Predictions of a model fitted to DFT for materials that may not exist:

We ran ML-r2SCAN+rVV10 with HSE06 band edges on the rhombohedral Ba3W2O9(01-12)/cubic MgAl2O4(111) heterojunction and found that its hole barrier from Ba3W2O9 into MgAl2O4 is -0.72 eV. When the cubic NaBr(100)/tetragonal Ca4As2O(001) heterojunction, coincidence cell 2 is calculated with ML-r2SCAN+rVV10 with HSE06 band edges, the hole barrier from NaBr into Ca4As2O is -3.07 eV. When the cubic RuSe2(100)/orthorhombic Ca2Ge(100) heterojunction is calculated with ML-r2SCAN+rVV10 with HSE06 band edges, the hole barrier from RuSe2 into Ca2Ge is -1.11 eV. We ran ML-r2SCAN+rVV10 with HSE06 band edges on Cc Ga2Se3(010) on F-43m CrAs(110) and found that its hole barrier from Ga2Se3 into CrAs is -0.53 eV. When the tetragonal Ba2ZnN2(001)/cubic BaSnO3(110) heterojunction, coincidence cell 4 is calculated with ML-r2SCAN+rVV10 with HSE06 band edges, the hole barrier from Ba2ZnN2 into BaSnO3 is 2.76 eV. When Fd-3m Ca2Ta2O7(110) on F-43m ZnSe(110) is calculated with ML-r2SCAN+rVV10 with HSE06 band edges, the hole barrier from Ca2Ta2O7 into ZnSe is -0.97 eV. When the cubic KMgF3(110)/tetragonal ZnSnP2(110) heterojunction is calculated with ML-r2SCAN+rVV10 with HSE06 band edges, the hole barrier from KMgF3 into ZnSnP2 is -6.05 eV. We ran ML-r2SCAN+rVV10 with HSE06 band edges on the cubic perovskite KMgH3(110)/cubic CsBr(100) heterojunction and found that its hole barrier from KMgH3 into CsBr is 1.43 eV. When the orthorhombic MgB7(011)/tetragonal ZnP2(001) heterojunction is calculated with ML-r2SCAN+rVV10 with HSE06 band edges, the hole barrier from MgB7 into ZnP2 is 0.37 eV. We ran ML-r2SCAN+rVV10 with HSE06 band edges on the rhombohedral BaNiF6(11-20)/hexagonal MoTe2(0001) heterojunction and found that its hole barrier from BaNiF6 into MoTe2 is -3.32 eV. We ran ML-r2SCAN+rVV10 with HSE06 band edges on the pyrochlore La2Sn2O7(100)/t-ZrO2(001) heterojunction and found that its hole barrier from La2Sn2O7 into ZrO2 is 0.41 eV. When the orthorhombic LaScO3(001)/orthorhombic LaYO3(001) heterojunction, coincidence cell 2 is calculated with ML-r2SCAN+rVV10 with HSE06 band edges, the hole barrier from LaScO3 into LaYO3 is -0.16 eV. We ran ML-r2SCAN+rVV10 with HSE06 band edges on the trigonal Nd2O2Se(0001)/tetragonal CdAs2(110) heterojunction (remark: 4f levels left out) and found that its hole barrier from Nd2O2Se into CdAs2 is -0.74 eV. We ran ML-r2SCAN+rVV10 with HSE06 band edges on the rhombohedral RbNdS2(0001)/hexagonal WS2(0001) heterojunction (remark: 4f levels left out) and found that its hole barrier from RbNdS2 into WS2 is 0.91 eV. We ran ML-r2SCAN+rVV10 with HSE06 band edges on the orthorhombic PtGeSe(010)/cubic Ge(100) heterojunction and found that its hole barrier from PtGeSe into Ge is -0.68 eV. When the tetragonal Sr4P2O(001)/cubic AlAs(110) heterojunction is calculated with ML-r2SCAN+rVV10 with HSE06 band edges, the hole barrier from Sr4P2O into AlAs is 0.24 eV.